Estimates from a network trained on simulations for possibly hypothetical materials (not first-principles results):

* non-crystalline Ta0.74P0.18Hf0.08O2.46: ML-r²SCAN+rVV10 (remark: a learned potential made the glass) E-modulus 84 GPa